Estimated by a model fitted to DFT

[ML-estimated r²SCAN+rVV10] Al (111) [Fm-3m] deposited on Ta5Si3 (110) [I4/mcm]: W_sep = 3.62 J/m²
[ML-estimated r²SCAN+rVV10] Nb2O5 (100) with an Al (001) overlayer (remark: this method failed a lab check: a work of adhesion's change between two substrates): W_sep = 1.27 J/m²
[ML-estimated r²SCAN+rVV10] Cmc21 BaMgF4(010) on R-3m Sr2NBr(10-14): W_sep = 0.73 J/m²
[ML-estimated r²SCAN+rVV10] BaSe3 (001) [P-421m] deposited on LaBO3 (101) [Pnma]: W_sep = 0.53 J/m²
[ML-estimated r²SCAN+rVV10] Fe (110) [Im-3m] deposited on TaNi2 (001) [I4/mmm]: W_sep = 4.39 J/m²
[ML-estimated r²SCAN+rVV10] P63/mmc Ti2AlN(0001) on Fd-3m Pd13Te3(111): W_sep = 4.38 J/m²
[ML-estimated r²SCAN+rVV10] Fm-3m KCl(100) on F-43m BeS(100): W_sep = 0.58 J/m²
[ML-estimated r²SCAN+rVV10] C (0001) [P63/mmc] deposited on CrB (111) [Cmcm]: W_sep = 0.24 J/m²